Machine-learning estimates, not calculations

Compound	Theory	Remark	Work of separation per unit area [J/m²]
rhombohedral NaHoS2(10-14)/orthorhombic CaTiO3(010)	ML-r2SCAN+rVV10	-	1.57
hexagonal MgB2(10-11)/cubic Ho2O3(110)	ML-r2SCAN+rVV10	this method failed a lab check: work of separation	1.59